Predictions of a model fitted to DFT for possibly hypothetical materials (not calculations).

Formula & Space group & Functional & Estimated bandgap [eV] \\
\hline
C18H18N4O10S2 & P-1 & ML-HSE & 3.19 \\
C3H20Cl2N2O5Pt & P-1 & ML-HSE & 4.34 \\
C18H36N8O8S2 & P-1 & ML-HSE & 4.57 \\
Sr2BiSbO6 & R-3 & ML-HSE & 3.22 \\